A fitted model's guesses:

formula, method, remark, static dielectric constant
"copper-silicon-hydrogen glass (8 at.% Cu, 81 at.% Si and 11 at.% H, mass density 2.235 g cm⁻³)", ML-r2SCAN, a learned potential made the glass, 16.1
Hf₁₉.₈Al₁₁.₂Sr₆.₃O₆₂.₇ glass, ML-r2SCAN, a learned potential made the glass, 14.6
"indium-nitrogen-hydrogen glass (56 at.% In, 18 at.% N and 26 at.% H, mass density 2.297 g cm⁻³)", ML-r2SCAN, a learned potential made the glass, 20.1
"germanium-tellurium-selenium glass (42 at.% Ge, 43 at.% Te and 15 at.% Se)", ML-r2SCAN, a learned potential made the glass, 24.6
Sn₂₉.₄Ga₄.₈O₆₅.₉ glass, ML-r2SCAN, a learned potential made the glass, 14.4
amorphous Al47Si27B24Sr2 oxide, ML-r2SCAN, a learned potential made the glass, 5.68
amorphous Hf83Mg11Si6 oxide, ML-r2SCAN, a learned potential made the glass, 17.5
"tungsten-tantalum-boron glass (50 at.% W, 18 at.% Ta and 32 at.% B, mass density 2.326 g cm⁻³)", ML-r2SCAN, a learned potential made the glass, 17.3
In₂₇.₁Ge₆.₆Ga₅O₆₁.₃ glass, ML-r2SCAN, a learned potential made the glass, 14.4
amorphous B50Si28Y22 oxynitride with 50% N, ML-r2SCAN, a learned potential made the glass, 9.0
Mg₃₇.₃K₈Zr₄.₅O₅₀.₂ glass, ML-r2SCAN, a learned potential made the glass, 10.8
amorphous Mo66Ge18Mg16 oxide, ML-r2SCAN, a learned potential made the glass, 10.3
amorphous Zr56Hf44 oxynitride with 42% N, ML-r2SCAN, a learned potential made the glass, 27.0
amorphous La35Hf25Sr22Nb18 oxide, ML-r2SCAN, a learned potential made the glass, 19.9
"antimony-tellurium-selenium glass (45 at.% Sb, 31 at.% Te and 24 at.% Se)", ML-r2SCAN, a learned potential made the glass, 41.5
Si₁₈.₄B₁₂.₅P₃.₈O₆₅.₂ glass, ML-r2SCAN, a learned potential made the glass, 3.76
"indium-germanium-selenium glass (10 at.% In, 33 at.% Ge and 57 at.% Se)", ML-r2SCAN, a learned potential made the glass, 17.1
Zr₂₆.₆Si₉.₃O₄₈.₇N₁₅.₄ glass, ML-r2SCAN, a learned potential made the glass, 20.2
Zr₂₉Hf₂.₃Si₂O₆₆.₇ glass, ML-r2SCAN, a learned potential made the glass, 22.4
Ta₁₉.₅W₈O₇₂.₆ glass, ML-r2SCAN, a learned potential made the glass, 16.8
Te₁₆.₁Ta₁₀.₄Zr₅.₁O₆₈.₄ glass, ML-r2SCAN, a learned potential made the glass, 20.1
Si₂₅.₇Al₆.₁Sr₃.₉O₆₄.₃ glass, ML-r2SCAN, a learned potential made the glass, 5.40
amorphous Ge6S78Te16, ML-r2SCAN, a learned potential made the glass, 8.4
K₄₁.₇Sn₁₂.₅O₄₅.₈ glass, ML-r2SCAN, a learned potential made the glass, 10.2
In₂₉.₄Zn₉.₅Ge₂.₅O₅₈.₆ glass, ML-r2SCAN, a learned potential made the glass, 15.2
Zn₂₂.₉Ga₈.₉Si₇.₂Ge₃.₄O₅₇.₅ glass, ML-r2SCAN, a learned potential made the glass, 10.2
Nb₂₆.₃La₁.₈Si₁.₂O₇₀.₈ glass, ML-r2SCAN, a learned potential made the glass, 22.8
amorphous Si33As28Se39, ML-r2SCAN, a learned potential made the glass, 8.4
"tantalum-germanium-sulfur glass (30 at.% Ta, 14 at.% Ge and 56 at.% S)", ML-r2SCAN, a learned potential made the glass, 15.9
IGZO glass (Ga:In:Zn = 51:43:6), ML-r2SCAN, a learned potential made the glass, 13.7
amorphous Hf50Al35Mg15 oxide, ML-r2SCAN, a learned potential made the glass, 14.6
Ta₁₆.₈Te₁₃.₇O₆₉.₅ glass, ML-r2SCAN, a learned potential made the glass, 20.9